Approximate values from a learned model for possibly hypothetical materials (not first-principles results):

ML-r²SCAN with HSE06's shift run on amorphous Si0.26As0.32Te0.42 (remark: a learned potential made the glass; this method failed a lab check) finished: predicted optical band gap (Tauc) = 1.00 eV
ML-r²SCAN with HSE06's shift run on amorphous Sb20Ge19Se42S19 (remark: a learned potential made the glass; this method failed a lab check) finished: predicted optical band gap (Tauc) = 1.63 eV
ML-r²SCAN with HSE06's shift run on amorphous Si0.56La0.3Nb0.14O1.92 (remark: a learned potential made the glass; this method failed a lab check) finished: predicted optical band gap (Tauc) = 4.87 eV
ML-r²SCAN with HSE06's shift run on amorphous Hf86Y14 oxide (remark: a learned potential made the glass; this method failed a lab check) finished: predicted optical band gap (Tauc) = 5.49 eV
ML-r²SCAN with HSE06's shift run on amorphous Zr0.86Ge0.1Si0.04O2 (remark: a learned potential made the glass; this method failed a lab check) finished: predicted optical band gap (Tauc) = 5.13 eV
ML-r²SCAN with HSE06's shift run on amorphous La0.47Si0.33Pb0.2O1.56 (remark: a learned potential made the glass; this method failed a lab check) finished: predicted optical band gap (Tauc) = 3.98 eV
ML-r²SCAN with HSE06's shift run on amorphous B46P29Zn16Sc9 oxide (remark: a learned potential made the glass; this method failed a lab check) finished: predicted optical band gap (Tauc) = 6.48 eV
ML-r²SCAN with HSE06's shift run on amorphous Si66B24Zn10 oxide (remark: a learned potential made the glass; this method failed a lab check) finished: predicted optical band gap (Tauc) = 6.26 eV
ML-r²SCAN with HSE06's shift run on amorphous Nb46Na32Co22 oxide (remark: a learned potential made the glass; this method failed a lab check) finished: predicted optical band gap (Tauc) = 4.21 eV
ML-r²SCAN with HSE06's shift run on amorphous N55Si45 oxynitride with 28% N (remark: a learned potential made the glass; this method failed a lab check) finished: predicted optical band gap (Tauc) = 3.99 eV
ML-r²SCAN with HSE06's shift run on amorphous Hf10Te67Se23 (remark: a learned potential made the glass; this method failed a lab check) finished: predicted optical band gap (Tauc) = 0.71 eV
ML-r²SCAN with HSE06's shift run on Sn0.69Ag0.07Ge0.24 glass (remark: a learned potential made the glass; this method failed a lab check) finished: predicted optical band gap (Tauc) = 0.27 eV
ML-r²SCAN with HSE06's shift run on amorphous Si68Al32 oxynitride with 64% N (remark: a learned potential made the glass; this method failed a lab check) finished: predicted optical band gap (Tauc) = 4.92 eV
ML-r²SCAN with HSE06's shift run on amorphous Ta0.28Sb0.06Se0.66 (remark: a learned potential made the glass; this method failed a lab check) finished: predicted optical band gap (Tauc) = 1.85 eV
ML-r²SCAN with HSE06's shift run on amorphous Y0.22Se0.49S0.29 (remark: a learned potential made the glass; this method failed a lab check) finished: predicted optical band gap (Tauc) = 1.82 eV
ML-r²SCAN with HSE06's shift run on amorphous lutetium silicon scandium oxynitride (Si/(Lu+Si+Sc) = 0.28, Sc/(Lu+Si+Sc) = 0.25, N/(N+O) = 0.13) (remark: a learned potential made the glass; this method failed a lab check) finished: predicted optical band gap (Tauc) = 4.60 eV
ML-r²SCAN with HSE06's shift run on amorphous Si0.3Ta0.3Y0.27Al0.13O1.95 (remark: a learned potential made the glass; this method failed a lab check) finished: predicted optical band gap (Tauc) = 5.21 eV
ML-r²SCAN with HSE06's shift run on amorphous Hf0.42Pb0.32Al0.17Zr0.09O1.59 (remark: a learned potential made the glass; this method failed a lab check) finished: predicted optical band gap (Tauc) = 3.63 eV
ML-r²SCAN with HSE06's shift run on amorphous Ca0.95Te0.05O1.05 (remark: a learned potential made the glass; this method failed a lab check) finished: predicted optical band gap (Tauc) = 4.05 eV
ML-r²SCAN with HSE06's shift run on amorphous Ga0.16Ge0.27Se0.57 (remark: a learned potential made the glass; this method failed a lab check) finished: predicted optical band gap (Tauc) = 1.32 eV
ML-r²SCAN with HSE06's shift run on amorphous Sn70Se17Ge7Si6 oxide (remark: a learned potential made the glass; this method failed a lab check) finished: predicted optical band gap (Tauc) = 2.73 eV
ML-r²SCAN with HSE06's shift run on amorphous Ta0.69Hf0.23La0.08O2.3 (remark: a learned potential made the glass; this method failed a lab check) finished: predicted optical band gap (Tauc) = 4.77 eV
ML-r²SCAN with HSE06's shift run on amorphous Ta92Lu8 oxide (remark: a learned potential made the glass; this method failed a lab check) finished: predicted optical band gap (Tauc) = 4.68 eV
ML-r²SCAN with HSE06's shift run on amorphous Zr0.63Y0.31Si0.06O1.85 (remark: a learned potential made the glass; this method failed a lab check) finished: predicted optical band gap (Tauc) = 5.23 eV